Estimates, from a fitted model

Each compound, then its ML-estimated bandgap [electronvolts]
EuO4Ta = 4.40
Sb1.94Ge0.06TeSe2 = 0.57
Cd0.03In0.97Te0.02As0.98 = 0.52
Li0.2Zn0.8Ge1.5Ga0.5N3 = 3.21
Ti0.15Te0.3Pb0.7Se0.85 = 0.45
Cs0.25K0.75SbS2 = 2.04
Ca(BF4)F (C2/c) = 10.97
RbGaGeS<sub>4</sub> = 3.36
Sn<sub>0.89</sub>B<sub>0.11</sub>O<sub>2</sub> = 3.88
Ag3PO3Se = 2.01
LiBiI<sub>4</sub> = 1.88
Zr<sub>0.5</sub>Sn<sub>0.5</sub>Se<sub>2</sub> = 0.94
In<sub>0.2</sub>Pb<sub>0.8</sub>S = 1.05
CsRb<sub>2</sub>NbS<sub>4</sub> = 3.19
Ta<sub>0.5</sub>Hf<sub>0.3</sub>N<sub>0.5</sub>O<sub>1.7</sub> = 2.81
In<sub>0.85</sub>Al<sub>0.15</sub>P = 1.75
BaIn<sub>2</sub>Te<sub>4</sub> = 1.52
Cu<sub>2</sub>HgPtS<sub>4</sub> = 0.88
Er<sub>0.04</sub>TePb<sub>0.96</sub> = 0.36
Ba<sub>0.01</sub>Sr<sub>0.99</sub>BiClO<sub>2</sub> = 3.55
Cu<sub>3</sub>GeO<sub>4</sub> (Pmn2<sub>1</sub>, no. 31) = 1.46
Ca<sub>2</sub>GaLiTe<sub>4</sub> = 1.43
EuHgGeS<sub>4</sub> = 2.35
Na6Cd3P3HS13 = 3.20
Ba<sub>3</sub>B<sub>2</sub>Br<sub>3</sub>Cl<sub>9</sub> = 6.00
NdSc(FeO<sub>3</sub>)<sub>2</sub> = 1.91
Zn<sub>0.49</sub>Co<sub>0.51</sub>O = 2.76
In2Bi3S7I = 1.56
CsSc<sub>0.9</sub>Dy<sub>0.1</sub>Se<sub>2</sub>O<sub>6</sub> (Pnma, no. 62) = 5.13
LiZnSe<sub>4</sub>P = 2.42
La<sub>2</sub>NiS<sub>4</sub> = 1.51
K<sub>2</sub>Si<sub>9</sub>B<sub>2</sub>Rh<sub>6</sub>Se<sub>16</sub> = 1.30